Rough figures, taken from calculations and perturbed at random

| crystal | case | method | remark | long-range migration barrier (along [1 0 0]) [eV] |
|---|---|---|---|---|
| HfZrO4 | +3 state of interstitially diffusing Co, ordered ferroelectric | approximate r2SCAN | At the highest saddle the closed shell isn't the lowest electronic state; If the spin changes on the way, to 2 unpaired electrons, the barrier in r2SCAN in the smaller cell could be as low as 3.18 eV; If the spin changes on the way, to 4 unpaired electrons, the barrier in r2SCAN could be as low as 2.86 eV; If the spin changes on the way, to 4 unpaired electrons, the barrier in HSE06 could be as low as 2.88 eV | 3.61 |